Estimates, from a fitted model

# ML-estimated fundamental band gap [eV]
V4Ni2WAg4O17 = 1.98
ScCu(PSe3)2 = 1.52
KTa3(SeS6)2 = 1.60
Ni0.85V2S0.2Se3.8 = 0.30
InCuSe1.09S0.91 = 1.18
Tb4Ge(SeO)4 [No. 12] = 1.52
cesium erbium oxide (CsErO2) = 4.74
Zn2GeSe2S2 = 2.59
CsSnAsS4 = 2.29
NaSnAsO4 = 3.81
mercury magnesium selenide (Hg0.1Mg0.9Se) = 2.91
Cd12Si17(Co4S29)2 = 2.48
PbCuSF = 1.84
GaH4PbBr = 3.40
SmBAs2O8 = 5.19
EuZn0.99Ni0.01B5O10 = 4.00
yttrium thallium sulfide (YTlS2) = 2.08
Ba0.97Sr0.03LaAlO4 = 5.91
La2HfSe5 = 0.97
Ba4As2Se = 1.07
Cu6PBrO5 = 2.49
potassium gadolinium thallium selenide (K0.4GdTl0.6Se2) = 1.91
praseodymium gallium selenide (PrGaSe3) = 1.70
InHg4As3.17Br2.83 = 1.66
CsLi0.46W1.54O6 = 3.75
strontium hafnium oxide (Sr11Hf10O31) = 6.12
manganese vanadium ytterbium oxide (Mn0.939V0.0819Yb0.0071O1.972) = 1.32
cesium lithium titanium bromide (Cs2LiTiBr6) = 2.05
GaCuTe4Cd2 = 1.24
CdCl3H4P = 4.70
BaPdS = 1.51
lithium strontium tin selenide (Li2SrSnSe4) = 2.25